β-Ga2O3/β-AlGaO3 on β-Al1.25Ga0.75O3(−201) by an ML model of a dielectric-dependent hybrid + SOC (remark: this method failed a lab check) -> VBM of β-Ga$_2$O$_3$ relative to β-AlGaO$_3$ 0.22 eV
BaZrO3/PbHfO3 on KTa0.5Nb0.5O3(001) by an ML model of a dielectric-dependent hybrid + SOC (remark: this method failed a lab check) -> VBM of BaZrO$_3$ relative to PbHfO$_3$ -1.01 eV
β-In$_{0.5}$Ga$_{1.5}$O$_3$–β-Al$_{0.75}$Ga$_{1.25}$O$_3$ heterointerface grown on β-Ga$_2$O$_3$(001) by an ML model of a dielectric-dependent hybrid + SOC (remark: this method failed a lab check) -> VBM of β-In$_{0.5}$Ga$_{1.5}$O$_3$ relative to β-Al$_{0.75}$Ga$_{1.25}$O$_3$ 0.17 eV
PbZr$_{0.5}$Sn$_{0.5}$O$_3$–K$_{0.5}$Na$_{0.5}$TaO$_3$ heterointerface grown on SrSn$_{0.75}$Ti$_{0.25}$O$_3$(001) by an ML model of a dielectric-dependent hybrid + SOC (remark: this method failed a lab check) -> VBM of PbZr$_{0.5}$Sn$_{0.5}$O$_3$ relative to K$_{0.5}$Na$_{0.5}$TaO$_3$ 0.75 eV
BiAl0.5Lu0.5O3/SrZrO3 on SrTiO3(001) by an ML model of a dielectric-dependent hybrid + SOC (remark: this method failed a lab check) -> VBM of BiAl$_{0.5}$Lu$_{0.5}$O$_3$ relative to SrZrO$_3$ 1.02 eV
LaScO₃/BiAl₀.₅Y₀.₅O₃, pseudomorphic on KTaO₃(001) by an ML model of a dielectric-dependent hybrid + SOC (remark: this method failed a lab check) -> VBM of LaScO$_3$ relative to BiAl$_{0.5}$Y$_{0.5}$O$_3$ -0.58 eV
LaScO3/SrHf0.25Ti0.75O3 on PbSnO3(001) by an ML model of a dielectric-dependent hybrid + SOC (remark: this method failed a lab check) -> VBM of LaScO$_3$ relative to SrHf$_{0.25}$Ti$_{0.75}$O$_3$ -0.22 eV
β-AlIn$_{0.25}$Ga$_{0.75}$O$_3$–β-Al$_{0.25}$In$_{0.5}$Ga$_{1.25}$O$_3$ heterointerface grown on β-Al$_{0.5}$Ga$_{1.5}$O$_3$(010) by an ML model of a dielectric-dependent hybrid + SOC (remark: this method failed a lab check) -> VBM of β-AlIn$_{0.25}$Ga$_{0.75}$O$_3$ relative to β-Al$_{0.25}$In$_{0.5}$Ga$_{1.25}$O$_3$ -0.24 eV
β-Al$_{0.5}$In$_{0.25}$Ga$_{1.25}$O$_3$–β-Al$_{0.75}$Ga$_{1.25}$O$_3$ heterointerface grown on β-Al$_{0.75}$In$_{0.25}$GaO$_3$(001) by an ML model of a dielectric-dependent hybrid + SOC (remark: this method failed a lab check) -> VBM of β-Al$_{0.5}$In$_{0.25}$Ga$_{1.25}$O$_3$ relative to β-Al$_{0.75}$Ga$_{1.25}$O$_3$ 0.11 eV
β-Al$_{0.75}$In$_{0.5}$Ga$_{0.75}$O$_3$–β-In$_{0.5}$Ga$_{1.5}$O$_3$ heterointerface grown on β-Ga$_2$O$_3$(010) by an ML model of a dielectric-dependent hybrid + SOC (remark: this method failed a lab check) -> VBM of β-Al$_{0.75}$In$_{0.5}$Ga$_{0.75}$O$_3$ relative to β-In$_{0.5}$Ga$_{1.5}$O$_3$ 0.01 eV
Ba$_{0.5}$Sr$_{0.5}$TiO$_3$–Ba$_{0.5}$Pb$_{0.5}$TiO$_3$ heterointerface grown on AgNbO$_3$(001) by an ML model of a dielectric-dependent hybrid + SOC (remark: this method failed a lab check) -> VBM of Ba$_{0.5}$Sr$_{0.5}$TiO$_3$ relative to Ba$_{0.5}$Pb$_{0.5}$TiO$_3$ -0.71 eV
β-Al$_{0.75}$Ga$_{1.25}$O$_3$–β-Al$_{1.25}$In$_{0.5}$Ga$_{0.25}$O$_3$ heterointerface grown on β-Al$_{0.25}$Ga$_{1.75}$O$_3$(001) by an ML model of a dielectric-dependent hybrid + SOC (remark: this method failed a lab check) -> VBM of β-Al$_{0.75}$Ga$_{1.25}$O$_3$ relative to β-Al$_{1.25}$In$_{0.5}$Ga$_{0.25}$O$_3$ 0.00 eV
LaAl0.75Sc0.25O3/BiInO3 on PbSnO3(001) by an ML model of a dielectric-dependent hybrid + SOC (remark: this method failed a lab check) -> VBM of LaAl$_{0.75}$Sc$_{0.25}$O$_3$ relative to BiInO$_3$ -0.81 eV
β-Al$_{0.5}$In$_{0.5}$GaO$_3$–β-Al$_{1.5}$In$_{0.5}$O$_3$ heterointerface grown on β-Ga$_2$O$_3$(001) by an ML model of a dielectric-dependent hybrid + SOC (remark: this method failed a lab check) -> VBM of β-Al$_{0.5}$In$_{0.5}$GaO$_3$ relative to β-Al$_{1.5}$In$_{0.5}$O$_3$ 0.49 eV
Ba$_{0.5}$Ca$_{0.5}$HfO$_3$–Sr$_{0.5}$Ca$_{0.5}$ZrO$_3$ heterointerface grown on SrTiO$_3$(001) by an ML model of a dielectric-dependent hybrid + SOC (remark: this method failed a lab check) -> VBM of Ba$_{0.5}$Ca$_{0.5}$HfO$_3$ relative to Sr$_{0.5}$Ca$_{0.5}$ZrO$_3$ 0.05 eV
Ba₀.₅Sr₀.₅Ti₀.₅Ge₀.₅O₃/AgNb₀.₂₅Sb₀.₇₅O₃, pseudomorphic on BiAl₀.₂₅Sc₀.₇₅O₃(001) by an ML model of a dielectric-dependent hybrid + SOC (remark: this method failed a lab check) -> VBM of Ba$_{0.5}$Sr$_{0.5}$Ti$_{0.5}$Ge$_{0.5}$O$_3$ relative to AgNb$_{0.25}$Sb$_{0.75}$O$_3$ -0.43 eV
La$_{0.5}$Y$_{0.5}$Al$_{0.75}$In$_{0.25}$O$_3$–SrHf$_{0.5}$Sn$_{0.5}$O$_3$ heterointerface grown on KNbO$_3$(001) by an ML model of a dielectric-dependent hybrid + SOC (remark: this method failed a lab check) -> VBM of La$_{0.5}$Y$_{0.5}$Al$_{0.75}$In$_{0.25}$O$_3$ relative to SrHf$_{0.5}$Sn$_{0.5}$O$_3$ 0.51 eV
β-Al$_{0.25}$Ga$_{1.75}$O$_3$–β-Al$_{1.25}$In$_{0.25}$Ga$_{0.5}$O$_3$ heterointerface grown on β-Al$_{0.25}$Ga$_{1.75}$O$_3$(001) by an ML model of a dielectric-dependent hybrid + SOC (remark: this method failed a lab check) -> VBM of β-Al$_{0.25}$Ga$_{1.75}$O$_3$ relative to β-Al$_{1.25}$In$_{0.25}$Ga$_{0.5}$O$_3$ 0.21 eV
sodium antimonate–calcium hafnate heterointerface grown on SrTiO$_3$(001) by an ML model of a dielectric-dependent hybrid + SOC (remark: this method failed a lab check) -> VBM of NaSbO$_3$ relative to CaHfO$_3$ -0.59 eV
SrTiO3/PbGeO3 on SrTiO3(001) by an ML model of a dielectric-dependent hybrid + SOC (remark: this method failed a lab check) -> VBM of SrTiO$_3$ relative to PbGeO$_3$ -0.58 eV
LaGaO3/PbZr0.5Ge0.5O3 on NdGaO3(001) by an ML model of a dielectric-dependent hybrid + SOC (remark: this method failed a lab check) -> VBM of LaGaO$_3$ relative to PbZr$_{0.5}$Ge$_{0.5}$O$_3$ -1.01 eV
β-In$_{0.25}$Ga$_{1.75}$O$_3$–β-Al$_{0.25}$In$_{0.25}$Ga$_{1.5}$O$_3$ heterointerface grown on β-Al$_{0.5}$Ga$_{1.5}$O$_3$(001) by an ML model of a dielectric-dependent hybrid + SOC (remark: this method failed a lab check) -> VBM of β-In$_{0.25}$Ga$_{1.75}$O$_3$ relative to β-Al$_{0.25}$In$_{0.25}$Ga$_{1.5}$O$_3$ 0.00 eV
Sr$_{0.5}$Ca$_{0.5}$Zr$_{0.75}$Ti$_{0.25}$O$_3$–sodium niobate heterointerface grown on SrTiO$_3$(001) by an ML model of a dielectric-dependent hybrid + SOC (remark: this method failed a lab check) -> VBM of Sr$_{0.5}$Ca$_{0.5}$Zr$_{0.75}$Ti$_{0.25}$O$_3$ relative to NaNbO$_3$ -0.20 eV
strontium hafnate–KNb$_{0.5}$Sb$_{0.5}$O$_3$ heterointerface grown on SrTiO$_3$(001) by an ML model of a dielectric-dependent hybrid + SOC (remark: this method failed a lab check) -> VBM of SrHfO$_3$ relative to KNb$_{0.5}$Sb$_{0.5}$O$_3$ 0.19 eV
β-Al$_{0.5}$In$_{0.25}$Ga$_{1.25}$O$_3$–β-Al$_{1.5}$In$_{0.5}$O$_3$ heterointerface grown on β-Al$_{0.5}$In$_{0.5}$GaO$_3$(001) by an ML model of a dielectric-dependent hybrid + SOC (remark: this method failed a lab check) -> VBM of β-Al$_{0.5}$In$_{0.25}$Ga$_{1.25}$O$_3$ relative to β-Al$_{1.5}$In$_{0.5}$O$_3$ 0.41 eV
β-Al0.75Ga1.25O3/β-Al0.75In0.25GaO3 on β-Al1.25Ga0.75O3(−201) by an ML model of a dielectric-dependent hybrid + SOC (remark: this method failed a lab check) -> VBM of β-Al$_{0.75}$Ga$_{1.25}$O$_3$ relative to β-Al$_{0.75}$In$_{0.25}$GaO$_3$ -0.25 eV
Ba$_{0.5}$Sr$_{0.5}$Ti$_{0.25}$Hf$_{0.75}$O$_3$–silver tantalate heterointerface grown on La$_{0.5}$Y$_{0.5}$Al$_{0.25}$Sc$_{0.75}$O$_3$(001) by an ML model of a dielectric-dependent hybrid + SOC (remark: this method failed a lab check) -> VBM of Ba$_{0.5}$Sr$_{0.5}$Ti$_{0.25}$Hf$_{0.75}$O$_3$ relative to AgTaO$_3$ -0.80 eV
β-AlIn$_{0.25}$Sc$_{0.75}$O$_3$–β-In$_{0.25}$Ga$_{1.75}$O$_3$ heterointerface grown on β-Al$_{0.75}$Ga$_{1.25}$O$_3$(010) by an ML model of a dielectric-dependent hybrid + SOC (remark: this method failed a lab check) -> VBM of β-AlIn$_{0.25}$Sc$_{0.75}$O$_3$ relative to β-In$_{0.25}$Ga$_{1.75}$O$_3$ -0.02 eV
SrHf$_{0.5}$Ti$_{0.5}$O$_3$–KTa$_{0.5}$Nb$_{0.5}$O$_3$ heterointerface grown on LSAT(001) by an ML model of a dielectric-dependent hybrid + SOC (remark: this method failed a lab check) -> VBM of SrHf$_{0.5}$Ti$_{0.5}$O$_3$ relative to KTa$_{0.5}$Nb$_{0.5}$O$_3$ 0.01 eV
lead titanate–Ba$_{0.5}$Pb$_{0.5}$Sn$_{0.25}$Ti$_{0.75}$O$_3$ heterointerface grown on NaNbO$_3$(001) by an ML model of a dielectric-dependent hybrid + SOC (remark: this method failed a lab check) -> VBM of PbTiO$_3$ relative to Ba$_{0.5}$Pb$_{0.5}$Sn$_{0.25}$Ti$_{0.75}$O$_3$ 0.39 eV
YAl0.25In0.75O3/LaGa0.5Y0.5O3 on LaSc0.25In0.75O3(001) by an ML model of a dielectric-dependent hybrid + SOC (remark: this method failed a lab check) -> VBM of YAl$_{0.25}$In$_{0.75}$O$_3$ relative to LaGa$_{0.5}$Y$_{0.5}$O$_3$ 0.10 eV
LaAl0.5Sc0.5O3/NaNbO3 on LaAl0.75Ga0.25O3(001) by an ML model of a dielectric-dependent hybrid + SOC (remark: this method failed a lab check) -> VBM of LaAl$_{0.5}$Sc$_{0.5}$O$_3$ relative to NaNbO$_3$ 0.11 eV